Estimates from a network trained on simulations for known or invented materials (not calculations).

ML-r²SCAN run on Y2Mg (space group P4/mmm, #123) finished: plasmonic FOM (−Re ε/Im ε) at 633 nm = 0.1
ML-r²SCAN run on CaCoLa3 (space group I4mm, #107) finished: unscreened intraband plasma energy = 2.5 eV
ML-r2SCAN shifted to the HSE06 gap run on BaCrTeO6 (space group P-31c, #163) finished: ideal solar cell efficiency for a 0.5 μm thick absorber with direct absorption only = 4 %
ML-r2SCAN+rVV10 and r2SCAN run on Rb2AgSbCl6 (space group Fm-3m, #225) finished: binding energy E_pol of a hole polaron = 66 meV
ML-r²SCAN run on Sc5NiIn2 (space group Pbam, #55) finished: θ_Debye = 321 K
ML-r2SCAN and HSE06 run on Y3NiAlS7 (space group P6_3, #173) finished: effective g33 along the optimum direction = 70 mV m/N
ML-r²SCAN run on HfZr2In (space group P4/mmm, #123) finished: real dielectric function ε1(633 nm) = -4
ML-r²SCAN run on BaCo2 (space group Imma) finished: interband imaginary permittivity ε″ at 3 eV = 12
ML-r²SCAN run on Y2Mg10Pt3Rh (space group P-3m1, #164) finished: Young's modulus = 68 GPa
ML-r²SCAN run on Li3CrSiSbS5 (space group R3m, #160) finished: ΔE to next VB (same spin) = 0.11 eV
ML-r2SCAN+rVV10 run on Li14Ag3TeI15Br6 (space group R3m) finished: electron effective mass in the ab plane = 0.8 m_0
ML-r²SCAN run on Y2Ge2Ga (space group C2/m, #12) finished: lowest plasmon energy = 15 eV
ML-r²SCAN run on Hf4Zr3N (space group Pm, #6) finished: vt = 2.5 km s⁻¹
ML-r²SCAN run on LiGaSeO (space group Cc, #9) finished: longitudinal piezoelectric d constant maximised over direction = 5 pC/N
ML-r²SCAN run on K5Ca2LaHgF14 (space group Fmm2) finished: polaron effective mass m*p (electron) = 4 m_0
ML-r²SCAN run on Nd2ScZn17Ni3Ge2 (space group P3m1, #156) finished: interband imaginary permittivity ε″ at 0.5 eV = 98